ML-r²SCAN+rVV10 gives S/Te site exchange in ordered Sb2Te2.625S0.375 [P-1] (charge: 0) a swap energy ΔE_swap for two nearby atoms of -0.1 eV. ML-r²SCAN+rVV10 with HSE06 band edges gives In(101) on top of InGaSb2(112) [zincblende (110)] (remark: this method failed a lab check) an n-SBH of 0.1 eV. ML-r²SCAN+rVV10 predicts that a film of Au(100) on Ag3PO4(100) (remark: this method failed a lab check) has an interface separation energy of 1.4 J/m². ML-DFT (r2SCAN) gives Re3Lu on a-HfSiO4, with 7 interfacial O atoms per nm² (remark: a learned potential made the glass) an unrelaxed interfacial separation energy per unit area of 2.4 J/m².